Properties predicted by machine learning (not first-principles results):

ML-r2SCAN predicts that Sn₄Ir₂Cu (#166) has an ε2^inter(1.25 eV) of 21.7.
ML-r2SCAN predicts that Ru₃NbTa₄ (#123) has an ε2^inter(3 eV) of 23.4.
ML-r2SCAN+U+rVV10 shifted to the HSE06 gap gives KScVCl6 (P-31c) a long-wavelength Δn of 0.044.
ML-r2SCAN + SOC gives C₁₆H₂₆Cl₄N₂O₈Zr (#2) a r2SCAN band gap with spin-orbit coupling of 3.23 eV.
ML-r2SCAN gives a neutral vanadium vacancy (Vac(V)) in VN (#225) (V-rich) a net moment change of 1.01 μB.
ML-r2SCAN gives CoZnLi₂F₇ (#14) an electron m* (∥ c) of 24.9 m0.
ML-r2SCAN+U gives Li8ZnO6 (P63cm) a phonon contribution to the Helmholtz free energy (T = 298 K) of 55 meV/atom.
ML-r2SCAN predicts that CdTiAs2 (R-3m) has a position of the reflectivity dip of 553 nm.